Properties predicted by machine learning for possibly hypothetical materials (not calculations).

| Crystal | Theory | Remark | Work of adhesion (W_ad) [J m-2] |
|---|---|---|---|
| bilayer Mn2Ga2Se5 | ML-r2SCAN+rVV10 | this method failed a lab check | 0.272 |
| stack of two LiNH3Br monolayers | ML-r2SCAN+rVV10 | this method failed a lab check | 0.303 |